formula; functional; remark; result
Pb₀.₅Ca₀.₅HfO₃/Ba₀.₅Pb₀.₅Sn₀.₂₅Ti₀.₇₅O₃ heterostructure, pseudomorphic on BaZr₀.₂₅Ti₀.₇₅O₃(001); an ML model of a dielectric-dependent hybrid + spin-orbit coupling; this method failed a lab check; conduction-band offset (Ba₀.₅Pb₀.₅Sn₀.₂₅Ti₀.₇₅O₃ minus Ca₀.₅Pb₀.₅HfO₃) -2.0 eV
BaTiO₃/NaTaO₃ heterostructure, pseudomorphic on BiInO₃(001); an ML model of a dielectric-dependent hybrid + spin-orbit coupling; this method failed a lab check; conduction-band offset (NaTaO₃ minus BaTiO₃) 0.4 eV
PbSnO₃/Bi₀.₅La₀.₅InO₃ heterostructure, pseudomorphic on LaInO₃(001); an ML model of a dielectric-dependent hybrid + spin-orbit coupling; this method failed a lab check; conduction-band offset (La₀.₅Bi₀.₅InO₃ minus PbSnO₃) 1.1 eV
β-Al₀.₂₅In₀.₅Ga₁.₂₅O₃/β-In₀.₅Al₀.₅GaO₃ heterostructure, pseudomorphic on β-In₀.₂₅Ga₁.₇₅O₃(010); an ML model of a dielectric-dependent hybrid + spin-orbit coupling; this method failed a lab check; conduction-band offset (β-Al₀.₅In₀.₅GaO₃ minus β-Al₀.₂₅In₀.₅Ga₁.₂₅O₃) 0.2 eV
Ag₀.₅Na₀.₅NbO₃/KNb₀.₂₅Ta₀.₇₅O₃ heterostructure, pseudomorphic on YLuO₃(001); an ML model of a dielectric-dependent hybrid + spin-orbit coupling; this method failed a lab check; conduction-band offset (KTa₀.₇₅Nb₀.₂₅O₃ minus Na₀.₅Ag₀.₅NbO₃) 0.3 eV
β-In₀.₂₅Al₀.₇₅GaO₃/β-Al₁.₂₅In₀.₅Ga₀.₂₅O₃ heterostructure, pseudomorphic on β-Al₀.₂₅In₀.₂₅Ga₁.₅O₃(010); an ML model of a dielectric-dependent hybrid + spin-orbit coupling; this method failed a lab check; conduction-band offset (β-Al₁.₂₅In₀.₅Ga₀.₂₅O₃ minus β-Al₀.₇₅In₀.₂₅GaO₃) -0.1 eV
LaSc₀.₂₅Ga₀.₇₅O₃/LaY₀.₅Al₀.₅O₃ heterostructure, pseudomorphic on SrTiO₃(001); an ML model of a dielectric-dependent hybrid + spin-orbit coupling; this method failed a lab check; conduction-band offset (LaAl₀.₅Y₀.₅O₃ minus LaGa₀.₇₅Sc₀.₂₅O₃) 0.3 eV
YIn₀.₇₅Sc₀.₂₅O₃/BaTiO₃ heterostructure, pseudomorphic on SrTiO₃(001); an ML model of a dielectric-dependent hybrid + spin-orbit coupling; this method failed a lab check; conduction-band offset (BaTiO₃ minus YSc₀.₂₅In₀.₇₅O₃) -2.2 eV
BiInO₃/KNbO₃ heterostructure, pseudomorphic on PbZr₀.₅Hf₀.₅O₃(001); an ML model of a dielectric-dependent hybrid + spin-orbit coupling; this method failed a lab check; conduction-band offset (KNbO₃ minus BiInO₃) -1.1 eV
Sr0.5Pb0.5Ti0.75Ge0.25O3/LaAlO3 on Sr0.5Pb0.5SnO3(001); an ML model of a dielectric-dependent hybrid + spin-orbit coupling; this method failed a lab check; conduction-band offset (LaAlO₃ minus Sr₀.₅Pb₀.₅Ti₀.₇₅Ge₀.₂₅O₃) 1.7 eV
LaInO₃/BaSn₀.₅Zr₀.₅O₃ heterostructure, pseudomorphic on PbHf₀.₇₅Sn₀.₂₅O₃(001); an ML model of a dielectric-dependent hybrid + spin-orbit coupling; this method failed a lab check; conduction-band offset (BaZr₀.₅Sn₀.₅O₃ minus LaInO₃) 1.2 eV
BiSc₀.₅Al₀.₅O₃/KTaO₃ heterostructure, pseudomorphic on BaSnO₃(001); an ML model of a dielectric-dependent hybrid + spin-orbit coupling; this method failed a lab check; conduction-band offset (KTaO₃ minus BiAl₀.₅Sc₀.₅O₃) 0.0 eV
Ca₀.₅Sr₀.₅HfO₃/PbTiO₃ heterostructure, pseudomorphic on KTaO₃(001); an ML model of a dielectric-dependent hybrid + spin-orbit coupling; this method failed a lab check; conduction-band offset (PbTiO₃ minus Sr₀.₅Ca₀.₅HfO₃) -2.5 eV
β-Al0.25In0.5Ga1.25O3/β-Al1.25In0.25Ga0.5O3 on β-Al0.25Ga1.75O3(−201); an ML model of a dielectric-dependent hybrid + spin-orbit coupling; this method failed a lab check; conduction-band offset (β-Al₁.₂₅In₀.₂₅Ga₀.₅O₃ minus β-Al₀.₂₅In₀.₅Ga₁.₂₅O₃) 0.8 eV
LaLu₀.₇₅In₀.₂₅O₃/Sr₀.₅Ba₀.₅ZrO₃ heterostructure, pseudomorphic on LaInO₃(001); an ML model of a dielectric-dependent hybrid + spin-orbit coupling; this method failed a lab check; conduction-band offset (Ba₀.₅Sr₀.₅ZrO₃ minus LaIn₀.₂₅Lu₀.₇₅O₃) -1.4 eV
β-Al1.25Ga0.75O3/β-Al0.75In0.25GaO3 on β-Al0.25In0.25Ga1.5O3(−201); an ML model of a dielectric-dependent hybrid + spin-orbit coupling; this method failed a lab check; conduction-band offset (β-Al₀.₇₅In₀.₂₅GaO₃ minus β-Al₁.₂₅Ga₀.₇₅O₃) -0.5 eV
LaGaO₃/PbZrO₃ heterostructure, pseudomorphic on SrTiO₃(001); an ML model of a dielectric-dependent hybrid + spin-orbit coupling; this method failed a lab check; conduction-band offset (PbZrO₃ minus LaGaO₃) -1.6 eV
SrTi₀.₇₅Sn₀.₂₅O₃/AgNbO₃ heterostructure, pseudomorphic on NdGaO₃(001); an ML model of a dielectric-dependent hybrid + spin-orbit coupling; this method failed a lab check; conduction-band offset (AgNbO₃ minus SrSn₀.₂₅Ti₀.₇₅O₃) -0.7 eV
β-AlGa₀.₇₅In₀.₂₅O₃/β-Al₀.₅In₀.₂₅Ga₁.₂₅O₃ heterostructure, pseudomorphic on β-Ga₂O₃(010); an ML model of a dielectric-dependent hybrid + spin-orbit coupling; this method failed a lab check; conduction-band offset (β-Al₀.₅In₀.₂₅Ga₁.₂₅O₃ minus β-AlIn₀.₂₅Ga₀.₇₅O₃) -0.4 eV
Bi₀.₅La₀.₅InO₃/PbTiO₃ heterostructure, pseudomorphic on YGa₀.₇₅Lu₀.₂₅O₃(001); an ML model of a dielectric-dependent hybrid + spin-orbit coupling; this method failed a lab check; conduction-band offset (PbTiO₃ minus La₀.₅Bi₀.₅InO₃) -1.3 eV
β-Al1.25Ga0.75O3/β-Al1.5In0.5O3 on β-Ga2O3(−201); an ML model of a dielectric-dependent hybrid + spin-orbit coupling; this method failed a lab check; conduction-band offset (β-Al₁.₅In₀.₅O₃ minus β-Al₁.₂₅Ga₀.₇₅O₃) 0.0 eV
β-Al₀.₇₅In₀.₅Ga₀.₇₅O₃/β-Ga₁.₇₅Al₀.₂₅O₃ heterostructure, pseudomorphic on β-In₀.₂₅Ga₁.₇₅O₃(−201); an ML model of a dielectric-dependent hybrid + spin-orbit coupling; this method failed a lab check; conduction-band offset (β-Al₀.₂₅Ga₁.₇₅O₃ minus β-Al₀.₇₅In₀.₅Ga₀.₇₅O₃) -0.2 eV
BaTi0.5Ge0.5O3/YLuO3 on AgTaO3(001); an ML model of a dielectric-dependent hybrid + spin-orbit coupling; this method failed a lab check; conduction-band offset (YLuO₃ minus BaTi₀.₅Ge₀.₅O₃) 2.5 eV
KSb₀.₂₅Nb₀.₇₅O₃/LaSc₀.₂₅Al₀.₇₅O₃ heterostructure, pseudomorphic on SrTiO₃(001); an ML model of a dielectric-dependent hybrid + spin-orbit coupling; this method failed a lab check; conduction-band offset (LaAl₀.₇₅Sc₀.₂₅O₃ minus KNb₀.₇₅Sb₀.₂₅O₃) 3.1 eV
LaInO₃/SrZrO₃ heterostructure, pseudomorphic on BaZr₀.₅Sn₀.₅O₃(001); an ML model of a dielectric-dependent hybrid + spin-orbit coupling; this method failed a lab check; conduction-band offset (SrZrO₃ minus LaInO₃) 0.5 eV
β-Al₀.₇₅In₀.₅Ga₀.₇₅O₃/β-Ga₁.₂₅Al₀.₇₅O₃ heterostructure, pseudomorphic on β-Al₁.₂₅Ga₀.₇₅O₃(−201); an ML model of a dielectric-dependent hybrid + spin-orbit coupling; this method failed a lab check; conduction-band offset (β-Al₀.₇₅Ga₁.₂₅O₃ minus β-Al₀.₇₅In₀.₅Ga₀.₇₅O₃) 0.6 eV
CaTiO₃/CaSn₀.₇₅Hf₀.₂₅O₃ heterostructure, pseudomorphic on PrScO₃(001); an ML model of a dielectric-dependent hybrid + spin-orbit coupling; this method failed a lab check; conduction-band offset (CaHf₀.₂₅Sn₀.₇₅O₃ minus CaTiO₃) 1.0 eV
β-Al₀.₂₅In₀.₂₅Ga₁.₅O₃/β-Ga₀.₅Al₁.₅O₃ heterostructure, pseudomorphic on β-Ga₂O₃(001); an ML model of a dielectric-dependent hybrid + spin-orbit coupling; this method failed a lab check; conduction-band offset (β-Al₁.₅Ga₀.₅O₃ minus β-Al₀.₂₅In₀.₂₅Ga₁.₅O₃) 1.2 eV
AgNbO₃/KTaO₃ heterostructure, pseudomorphic on LaGaO₃(001); an ML model of a dielectric-dependent hybrid + spin-orbit coupling; this method failed a lab check; conduction-band offset (KTaO₃ minus AgNbO₃) 0.6 eV
Ba0.5Ca0.5SnO3/NaTa0.25Sb0.75O3 on GdScO3(001); an ML model of a dielectric-dependent hybrid + spin-orbit coupling; this method failed a lab check; conduction-band offset (NaTa₀.₂₅Sb₀.₇₅O₃ minus Ba₀.₅Ca₀.₅SnO₃) -0.3 eV
Ba₀.₅Ca₀.₅Zr₀.₇₅Ge₀.₂₅O₃/PbHf₀.₅Zr₀.₅O₃ heterostructure, pseudomorphic on Ba₀.₅Pb₀.₅ZrO₃(001); an ML model of a dielectric-dependent hybrid + spin-orbit coupling; this method failed a lab check; conduction-band offset (PbZr₀.₅Hf₀.₅O₃ minus Ba₀.₅Ca₀.₅Zr₀.₇₅Ge₀.₂₅O₃) -1.0 eV
YScO₃/CaHfO₃ heterostructure, pseudomorphic on KTa₀.₅Nb₀.₅O₃(001); an ML model of a dielectric-dependent hybrid + spin-orbit coupling; this method failed a lab check; conduction-band offset (CaHfO₃ minus YScO₃) -0.4 eV